La2In2GaAg4Sn in Pmm2, orthorhombic, neutral Ag-site vacancy (V_Ag), silver-rich environment by ML-r²SCAN => ΔEf 0.62 eV
Pd2Au6Bi in C2/m, monoclinic, neutral Bi-site vacancy (V_Bi), bismuth-rich environment by ML-r²SCAN => ΔEf 0.82 eV
CuW in P4/mmm, tetragonal, neutral Cu-site vacancy (V_Cu), copper-rich environment by ML-r²SCAN => ΔEf 1.48 eV
Y2MnTeO6 in P21/c, monoclinic, neutral O-site vacancy (V_O), oxygen-rich environment by ML-r²SCAN => ΔEf 3.56 eV